formula & theory & electron barrier height [eV] \\
\hline
Zr(0001) bonded to NaF(110) (rock salt structure) & ML-r²SCAN+rVV10 with HSE06 band edges & 1.75 \\